Machine-learning estimates, not calculations

[estimated r²SCAN+rVV10] orthorhombic SrNbO₃(010)/cubic YSe(100) interface: W_sep = 1.86 J/m2
[estimated r²SCAN+rVV10] interface between Sc(0001) and ZrO₂(101) (tetragonal zirconia structure) (remark: this method failed a lab check: a work of adhesion's change between two substrates): W_sep = 2.3 J/m2
[estimated r²SCAN+rVV10] trigonal BaMg₂Sb₂(0001)/hexagonal SrIn₂P₂(0001) interface: W_sep = 1.04 J/m2
[estimated r²SCAN+rVV10] tetragonal WSi₂(110)/trigonal CaMg₂As₂(101̄1) interface (remark: this method failed a lab check: work of separation): W_sep = 1.5 J/m2
[estimated r²SCAN+rVV10] Pm-3m YbPd(111) on Cmcm ScSi(001): W_sep = 2.59 J/m2
[estimated r²SCAN+rVV10] cubic SrPd₂(111)/trigonal PbSb₂O₆(112̄0) interface (remark: this method failed a lab check: work of separation): W_sep = 2.14 J/m2
[estimated r²SCAN+rVV10] cubic MgPd(100)/hexagonal Mg(101̄1) interface: W_sep = 3.33 J/m2
[estimated r²SCAN+rVV10] interface between Mg(0001) and ZnO(101̄0) (wurtzite structure) (remark: this method failed a lab check: a work of adhesion's change between two substrates): W_sep = 1.35 J/m2